Estimates, from a fitted model

# ML-estimated bandgap [electron volts]; ML-estimated static dielectric constant; ML-estimated thermal conductivity k [W/(m K)]; ML-estimated highest phonon frequency [cm-1]
NdB₄O₆(OH)₃: 6.16 7.3 2.1 2700
ErPdS₃ (space group P6₃cm, No. 185): 1.21 14.3 3.6 380
CdCuI₄: 2.79 6.8 0.71 160
AgSn₀.₇₅Bi₀.₂₅Se₂: 0.54 41.2 0.37 190
Fe₀.₁₆Ga₀.₈₄As: 1.11 15.4 5.2 290
Ba2Mg0.02Zn0.98Si2S7: 4.08 8.7 1.1 610
EuMg₀.₂Co₀.₈CuO₄: 1.55 17.3 3.9 660
Ag₀.₆₅Bi₀.₄₄₅₅Au₀.₀₀₄₅Br₂: 2.26 14.7 0.24 180
Tb₁₅GdO₂₄: 4.77 13.2 4.6 600
CaB₄.₈C₁.₂ (space group R3̄m, No. 166): 1.43 11.7 34 1500
ZnS₀.₅₉O₀.₄₁: 2.97 9.0 7.3 510
Sn₀.₀₁Si₀.₉₉O₂: 8.27 4.53 5.7 1200
SrAg₂SnSe₄: 1.23 13.7 0.49 240
PZn₁.₇Sr₀.₃BiO₆: 3.33 17.4 1.3 1000
TlCo₃N₂I₃: 1.54 10.7 2.7 790
KEuP0.7As0.3S4: 1.82 9.9 1.1 540